## Na2GaAlTe4 in P21/m, Ga vacancy, in the growth that favours it most
ML-r2SCAN+rVV10 with HSE06 band edges results
remark: further charges may be stable
formation energy with Fermi level in mid gap: 1.38 eV